# Properties predicted by machine learning for possibly hypothetical materials (not calculations)

* Mg8CuAu2 (space group C2/m): ML-r²SCAN cohesive energy with spin-orbit coupling 2.54 eV/atom
* Hf₃V₂Sn₃ (space group P6₃/mcm): ML-r²SCAN cohesive energy with spin-orbit coupling 4.94 eV/atom
* SrIrIn3 (space group Pnma): ML-r²SCAN cohesive energy with spin-orbit coupling 3.45 eV/atom
* SnBi₆PdPt₄ (space group Cm): ML-r2SCAN+rVV10 cohesive energy with spin-orbit coupling 3.69 eV/atom
* Ba₂BiTe (space group Cmcm): ML-r2SCAN+rVV10 cohesive energy with spin-orbit coupling 3.74 eV/atom
* Pd₂CuIn (space group R3m): ML-r²SCAN cohesive energy with spin-orbit coupling 3.98 eV/atom
* LiTlPuI₆ (space group P3̄1c): ML-r2SCAN+rVV10 cohesive energy with spin-orbit coupling 2.64 eV/atom
* Ba3Ag3Te3KrF5 (space group C2): ML-r2SCAN+rVV10 cohesive energy with spin-orbit coupling 4.17 eV/atom